# Learned estimates of DFT results for possibly hypothetical materials

| Formula | Symmetry | System | Method | Median relaxation time of heat-carrying phonons [ps] |
|---|---|---|---|---|
| Ba1 O6 Sn1 Te1 | P312, #149 | temp. 300 K | ML-r2SCAN+U | 12.0 |
| Cl4 F10 Nb1 Sn3 | P-1, #2 | temp. 300 K | ML-r²SCAN | 2.69 |
| ordered Sn0.25Si0.75Te | R3m, #160 | temp. 300 K | ML-r2SCAN+rVV10 | 6.1 |
| Cd4 S1 Se2 Te1 | I-42m, #121 | temp. 300 K | ML-r2SCAN+rVV10 | 71 |